junction between ZnCdS (6.25% Zn) and In<sub>0.125</sub>Al<sub>0.625</sub>Ga<sub>0.25</sub>As<sub>0.625</sub>Sb<sub>0.375</sub> on InP(001) by ML-HSE06 + spin-orbit coupling => estimated band gap of the first layer 2.10 eV
junction between HgZnTe (68.75% Hg) and HgCdTe (56.25% Hg) on CdTe(001) by ML-HSE06 + spin-orbit coupling => estimated band gap of the first layer 0.177 eV
junction between In<sub>0.9375</sub>Ga<sub>0.0625</sub>As<sub>0.9375</sub>Sb<sub>0.0625</sub> and In<sub>0.8125</sub>Al<sub>0.125</sub>Ga<sub>0.0625</sub>As<sub>0.875</sub>Sb<sub>0.125</sub> on InP(001) by ML-HSE06 + spin-orbit coupling => estimated band gap of the first layer 0.242 eV
junction between In<sub>0.5</sub>Al<sub>0.5</sub>As<sub>0.75</sub>Sb<sub>0.25</sub> and AlGaAs (75% Al) on InAs(001) by ML-HSE06 + spin-orbit coupling => estimated band gap of the first layer 0.95 eV
junction between Al<sub>0.5</sub>Ga<sub>0.5</sub>As<sub>0.875</sub>Sb<sub>0.125</sub> and AlGaAs (43.75% Al) on Ge(001) by ML-HSE06 + spin-orbit coupling => estimated band gap of the first layer 1.67 eV
junction between GaAsSb (75% Sb) and GaSb on AlAs<sub>0.25</sub>Sb<sub>0.75</sub>(001) by ML-HSE06 + spin-orbit coupling => estimated band gap of the first layer 0.452 eV
junction between ZnO and In<sub>0.25</sub>Al<sub>0.625</sub>Ga<sub>0.125</sub>N on AlN(0001) by ML-HSE06 + spin-orbit coupling => estimated band gap of the first layer 2.37 eV
junction between MgS and Al<sub>0.4375</sub>Ga<sub>0.5625</sub>As<sub>0.5</sub>Sb<sub>0.5</sub> on AlP(001) by ML-HSE06 + spin-orbit coupling => estimated band gap of the first layer 4.07 eV
junction between GaAsSb (37.5% Sb) and In<sub>0.75</sub>Al<sub>0.25</sub>As<sub>0.4375</sub>P<sub>0.5625</sub> on InAs<sub>0.375</sub>Sb<sub>0.625</sub>(110) by ML-HSE06 + spin-orbit coupling => estimated band gap of the first layer 0.081 eV
In0.5625Ga0.4375As/In0.9375Al0.0625P on GaAs0.25Sb0.75(001) by ML-HSE06 + spin-orbit coupling => estimated band gap of the first layer 0.428 eV
junction between In<sub>0.5625</sub>Ga<sub>0.4375</sub>As<sub>0.0625</sub>Sb<sub>0.9375</sub> and In<sub>0.25</sub>Al<sub>0.4375</sub>Ga<sub>0.3125</sub>Sb on In<sub>0.125</sub>Al<sub>0.875</sub>Sb(001) by ML-HSE06 + spin-orbit coupling => estimated band gap of the first layer 0.196 eV
junction between GeSn (12.5% Sn) and SiGe (15.625% Ge) on Si(001) by ML-HSE06 + spin-orbit coupling => estimated band gap of the first layer 0.192 eV
GaP0.25Sb0.75/Al0.625Ga0.375As on InP(001) by ML-HSE06 + spin-orbit coupling => estimated band gap of the first layer 0.83 eV
In0.4375Al0.1875Ga0.375As/In0.6875Al0.3125As0.25P0.75 on InAs0.6875P0.3125(001) by ML-HSE06 + spin-orbit coupling => estimated band gap of the first layer 0.63 eV
junction between Hg<sub>0.5</sub>Zn<sub>0.5</sub>Se<sub>0.5</sub>Te<sub>0.5</sub> and In<sub>0.3125</sub>Al<sub>0.1875</sub>Ga<sub>0.5</sub>As<sub>0.5</sub>Sb<sub>0.5</sub> on InAs(001) by ML-HSE06 + spin-orbit coupling => estimated band gap of the first layer 0.62 eV
junction between In<sub>0.375</sub>Al<sub>0.625</sub>As<sub>0.5</sub>Sb<sub>0.5</sub> and AlGaSb (62.5% Al) on InP(001) by ML-HSE06 + spin-orbit coupling => estimated band gap of the first layer 1.30 eV